Machine-learning estimates, not calculations

film of orthorhombic BaAu2P4(011) on orthorhombic Ca3SiO(110)
functional: surrogate r2SCAN+rVV10
ideal work of separation (W_sep): 1.68 J/m2